Estimates for ideal, clean interfaces

ML-r2SCAN+rVV10 predicts that orthorhombic PdSi(011) deposited on orthorhombic IrGe(011) has an ideal work of separation of 3.5 J m⁻².

ML-r2SCAN+rVV10 gives rhombohedral Y₂C(0001) deposited on tetragonal Nb₅Se₄(110) an ideal work of separation of 1.93 J m⁻².

ML-r2SCAN+rVV10 gives cubic Ti₂C(100) deposited on tetragonal Sr₂ZnN₂(001) (remark: this method failed a lab check: work of separation) an ideal work of separation of 1.41 J m⁻².

ML-r2SCAN+rVV10 predicts that orthorhombic Cu₂GeTe₃(010) deposited on ferroelectric orthorhombic ZrO₂(110) (remark: this method failed a lab check: work of separation) has an ideal work of separation of 0.61 J m⁻².

ML-r2SCAN+rVV10 gives monoclinic Li₃TaO₄(001) deposited on kesterite Cu₂ZnGeTe₄(001) an ideal work of separation of 0.77 J m⁻².

ML-r2SCAN+rVV10 predicts that hexagonal Nb₅N₆(0001) deposited on orthorhombic BaI₂(001) (remark: this method failed a lab check: work of separation) has an ideal work of separation of 1.02 J m⁻².

ML-r2SCAN+rVV10 predicts that hexagonal Sr(0001) deposited on rhombohedral SbI₃(0001) (remark: this method failed a lab check: work of separation) has an ideal work of separation of 1.68 J m⁻².

ML-r2SCAN+rVV10 gives P63/mmc Ru2B3(10-12) on I41/amd ZrSiO4(110) (remark: this method failed a lab check: work of separation) an ideal work of separation of 1.17 J m⁻².